# Output of a DFT surrogate for materials that may not exist

1. Ca5Zn4Al (P4/mmm, #123): ML-r2SCAN meta-GGA estimated energy band gap 0.0 eV
2. gold in ruthenium at 500 K: ML-r2SCAN meta-GGA grain boundary segregation free energy -0.7 eV
3. amorphous SiO2/HfO2 interface modified by an oxide layer of 75 at.% Tb and 25 at.% Ca on a cation basis: ML-r2SCAN meta-GGA (remark: a learned potential made the glass; this method failed a lab check; the HfO2 is largely crystalline) threshold voltage shift -0.56 V
4. Ca0.7Nd0.3O1.15 on top of 4H-SiC: ML-r2SCAN with hybrid band edges (remark: a learned potential made the glass; this method failed a lab check; 4f levels left out) conduction band offset (Ca0.7Nd0.3O1.15 relative to 4H-SiC) -0.6 eV